At the ML-r²SCAN+rVV10 level, Sr2LaGaS5 [Cmc21] shows a CBM effective mass of 0.43 m0.
According to ML-r2SCAN, Sc2Sb on GaP(110) has an interfacial energy of -0.56 J/m^2.
According to ML-r2SCAN, WFe6Rh2 [P4/mmm] has a heat of formation of 0.00 eV/atom.
According to ML-r²SCAN with HSE06's shift, amorphous Te53Nb27Al20 oxide (remark: a learned potential made the glass; this method failed a lab check) has an estimated Tauc optical gap of 3.78 eV.
According to ML-r²SCAN+rVV10, amorphous Sr9Se74Al17 (remark: a learned potential made the glass) has a Young modulus of 20.2 GPa.
According to ML-r²SCAN+rVV10, B2 Br8 Na1 Tl1 [No. 148] (remark: without LO-TO splitting) has a top zone-centre optical mode of 607 cm-1.
According to ML-HSE06, Ba2 Ni1 Se1 [No. 123] has an estimated band-gap energy of 0.20 eV.
According to ML-r²SCAN+U, NaNiPO4 [Fdd2] (remark: without LO-TO splitting) has a top zone-centre optical mode of 1120 cm-1.